Estimated by a model fitted to DFT

Crystal  Theory  Remark  Result
Sr3GeO(010) (Pnma)/Ba4Sb2O(001) (I4/mmm) stack  estimated r2SCAN+rVV10  -  work of interfacial separation 0.87 J m⁻²
Zn(0001) on ZnF2(100) (rutile structure)  estimated r2SCAN+rVV10  this method has passed no lab check, and failed one on pairs that react  work of separation (WoS) 0.32 J m⁻²
Im-3m Cr(110) on I-42d CaGeN2(110)  estimated r2SCAN+rVV10  this method failed a lab check: work of separation  work of interfacial separation 2.81 J m⁻²
Fd-3m ScNi2(111) on R-3m Ca2PI(0001)  estimated r2SCAN+rVV10  this method failed a lab check: work of separation  work of interfacial separation 0.62 J m⁻²
Nb2B3(111) (Cmcm)/NbC(100) (Fm-3m) stack  estimated r2SCAN+rVV10  -  work of interfacial separation 2.85 J m⁻²
ZrB2(11-20) (P6/mmm)/Er(10-10) (P63/mmc) stack  estimated r2SCAN+rVV10  -  work of interfacial separation 4.15 J m⁻²
NbRu(101) (P4/mmm)/HfH2(112) (I4/mmm) stack  estimated r2SCAN+rVV10  -  work of interfacial separation 3.03 J m⁻²
RbTbSe2(0001) (R-3m)/MoSe2(0001) (P63/mmc) stack  estimated r2SCAN+rVV10  -  work of interfacial separation 0.26 J m⁻²